Predictions of a model fitted to DFT for possibly hypothetical materials (not calculations):

We ran ML-r²SCAN+rVV10 on amorphous 86.4SiO2·7.4Al2O3·6.2B2O3 (remark: a learned potential made the glass) and found that its mass density is 2.22 g/cm³. When amorphous 42.7In2O3·18.5Al2O3·22.6SnO2·16.1ZnO is calculated with ML-r²SCAN+rVV10 (remark: a learned potential made the glass), the mass density is 6.02 g/cm³. When amorphous Ta75Si13W12 oxide is calculated with ML-r²SCAN+rVV10 (remark: a learned potential made the glass), the mass density is 6.51 g/cm³. When a-Nb30Te43Se27 is calculated with ML-r²SCAN+rVV10 (remark: a learned potential made the glass), the mass density is 5.44 g/cm³. When amorphous 61Al2O3·28La2O3·11Nb2O5 is calculated with ML-r²SCAN+rVV10 (remark: a learned potential made the glass), the mass density is 4.47 g/cm³. When amorphous 81.7SiO2·9.5Al2O3·4.7Y2O3·4.1Sc2O3 is calculated with ML-r²SCAN+rVV10 (remark: a learned potential made the glass), the mass density is 2.68 g/cm³. When amorphous 38.2B2O3·52.9SiO2·8.8Y2O3 is calculated with ML-r²SCAN+rVV10 (remark: a learned potential made the glass), the mass density is 2.50 g/cm³. When amorphous Mg63B32C5 alloy is calculated with ML-DFT-r2SCAN (remark: a learned potential made the glass), the mass density is 2.12 g/cm³. When amorphous 27.3Al2O3·24.2Nb2O5·27.3PbO·21.2MgO is calculated with ML-r²SCAN+rVV10 (remark: a learned potential made the glass), the mass density is 4.88 g/cm³. We ran ML-DFT-r2SCAN on a-Ni21La20B15P44 (remark: a learned potential made the glass) and found that its mass density is 5.31 g/cm³. We ran ML-r²SCAN+rVV10 on a-Al0.5La0.33Zr0.17O1.233N0.235 (remark: a learned potential made the glass) and found that its mass density is 4.81 g/cm³. We ran ML-r²SCAN+rVV10 on a-Hf0.7P0.3O1.075N0.717 (remark: a learned potential made the glass) and found that its mass density is 7.78 g/cm³. We ran ML-r²SCAN+rVV10 on a-Hf0.51Al0.25B0.24O0.702N0.702 (remark: a learned potential made the glass) and found that its mass density is 7.09 g/cm³. When amorphous 35Al2O3·37.4PbO·17.1Nb2O5·10.6La2O3 is calculated with ML-r²SCAN+rVV10 (remark: a learned potential made the glass), the mass density is 5.37 g/cm³. We ran ML-DFT-r2SCAN on amorphous Co68N21Zr11 (remark: a learned potential made the glass) and found that its mass density is 7.87 g/cm³. When a-Ge12Se88 is calculated with ML-r²SCAN+rVV10 (remark: a learned potential made the glass), the mass density is 4.18 g/cm³.